Estimates for ideal, clean interfaces

Task: estimate the estimated r²SCAN+rVV10 result for Pnma Ru2Si(001) on I-42d CuBSe2(101) (remark: this method failed a lab check: work of separation).
Answer: work of separation 2.36 J/m²